{"compound": "orthorhombic AuGeTe2", "space_group": "Pmm2, No. 25", "system": "neutral gold monovacancy (V_Au), in the gold-rich limit", "method": "ML-r2SCAN", "E_f [eV]": 0.26}
{"compound": "monoclinic WGeO4", "space_group": "P2_1, No. 4", "system": "neutral oxygen monovacancy (V_O), in the oxygen-rich limit", "method": "ML-r²SCAN+U", "E_f [eV]": 4.49}